Properties predicted by machine learning (not calculations).

We ran ML-r²SCAN on ScMn₃Si₁₈Ru₁₈Rh₂ [I4̄2m] and found that its estimated energy gap is 0.00 eV. When ZnNi₂WO₆ [R3] is calculated with ML-r2SCAN+U, the shear modulus μ is 63 GPa. When C8H20N10Ni [Pbcn] is calculated with ML-HSE06, the estimated energy gap is 4.27 eV. When the monolayer SnO/TiSe₂ interface is calculated with ML-r2SCAN+rVV10, the work of separation without relaxation is 0.24 J/m². We ran ML-r2SCAN+rVV10 on glassy Ga₀.₅₉In₀.₂₆S₀.₀₉Ge₀.₀₆ (remark: a learned potential made the glass) and found that its E is 58 GPa. When TiTa₅C₆ [P6₃/mcm] is calculated with ML-r²SCAN, the estimated energy gap is 0.00 eV. When TaSi₂(0001) with a Ce(001) overlayer is calculated with ML-r2SCAN+rVV10 (remark: this method failed a lab check), the reversible work per unit area to separate the interface into two free surfaces is 3.25 J/m². We ran ML-r²SCAN on glassy Zr₀.₈₃Hf₀.₁₂Ta₀.₀₅Ox (remark: a learned potential made the glass) and found that its static relative permittivity is 23.5. When glassy Ga₀.₇₅Ti₀.₁₉B₀.₀₆O₁.₅₉ is calculated with ML-r2SCAN with HSE06's shift (remark: a learned potential made the glass; this method failed a lab check), the estimated E_g (Tauc) is 4.21 eV. When Si₈H₁₄InNO₅S [P1̄] is calculated with ML-r2SCAN+rVV10, the estimated energy gap is 3.59 eV. We ran ML-r²SCAN on the (211) surface of V5Si4 [P41212] and found that its surface energy σ is 2.02 J/m². We ran ML-r²SCAN on a V_Y⁰ center in YSi₈O [R3̄m] (yttrium-rich environment) and found that its formation energy E_f is 5.80 eV. We ran ML-r²SCAN on a crystalline CaTiN₂/amorphous HfO₂ stack, with 4.5 interfacial O atoms per nm² (remark: a learned potential made the glass) and found that its ideal work of separation with unrelaxed surfaces is 3.96 J/m². We ran ML-r2SCAN+rVV10 with HSE06 band edges on monolayer ZrS2 on PtTe (remark: this method failed a lab check) and found that its barrier height Φ_Bn is 0.29 eV. We ran ML-r2SCAN+rVV10 on Hf3Zn4Ag2Pd9 [P1] and found that its estimated energy gap is 0.00 eV. When a stack of two GeAs₂Se₄ monolayers is calculated with ML-r2SCAN+rVV10 (remark: this method failed a lab check), the energy per unit area required to separate the layers is 0.335 J/m². We ran ML-r2SCAN+U and HSE06 on MgNiF₄ [I4₁md] and found that its static dielectric constant κ is 5.01. We ran ML-r²SCAN on niobium dissolved at low concentration in In [P6₃/mmc] and found that its enthalpy of solution from the pure element is 1.36 eV. When interstitial Te (Teᵢ) diffusion in ordered Hg₀.₅Zn₀.₅Te [P4̄m2] (path: the easiest) is calculated with ML-HSE06 on a learned potential's paths, the diffusion energy barrier is 0.17 eV. When Na₂O(111) with a Cu(001) overlayer is calculated with ML-r2SCAN+rVV10 (remark: this method failed a lab check), the reversible work per unit area to separate the interface into two free surfaces is 0.54 J/m². When a WB(010) slab [Cmcm] is calculated with ML-RPBE, the energy of nitrogen adsorption with the revised Perdew–Burke–Ernzerhof (RPBE) functional is -0.75 eV. We ran ML-r2SCAN+rVV10 on Al(111) on ZrN(001) (rock salt structure) (remark: this method failed a lab check) and found that its reversible work per unit area to separate the interface into two free surfaces is 1.79 J/m². We ran ML-r2SCAN+rVV10 on bixbyite-type In₂O₃(110) with a NiAl(110) overlayer (remark: this method failed a lab check) and found that its reversible work per unit area to separate the interface into two free surfaces is 1.86 J/m². When a SrSm₂O₄(201) slab [C2/m] (from the bulk band edges) is calculated with ML-HSE06 (remark: 4f levels left out), the ionization energy is 5.88 eV. We ran ML-r2SCAN with hybrid band edges on the amorphous B₀.₈Ti₀.₂O₁.₃₇N₀.₁₅/InGaAs₂ interface (remark: a learned potential made the glass; this method failed a lab check) and found that its conduction-edge offset (barrier for electrons) is 2.82 eV. When a crystalline Nb₃MoRu₄/amorphous Al₂O₃ stack is calculated with ML-r²SCAN (remark: a learned potential made the glass; this method failed a lab check), the Φ_m,eff is 4.28 eV. When Ga₂Cu₃In [Fmmm] is calculated with ML-r²SCAN, the plasma energy is 7.28 eV. We ran ML-r2SCAN+U and HSE06 on NaBi(SeO₄)₂ [P1̄] and found that its ε_∞ is 3.33. We ran ML-r2SCAN+rVV10 on La₃Ni₄Si₄ [Immm] and found that its heat of formation is -0.73 eV atom⁻¹. We ran ML-r²SCAN on a TlSi/amorphous HfSiO₄ stack (remark: a learned potential made the glass) and found that its ideal work of separation with unrelaxed surfaces is 0.44 J/m². When AgInSiTe₄ [I4̄] is calculated with ML-r²SCAN, the r2SCAN high-frequency relative permittivity is 9.2. When Pt and As on each other's sites in Pt3As [I-4] (charge: 0) is calculated with ML-r²SCAN, the antisite pair formation energy (nearby sites) is 1.71 eV.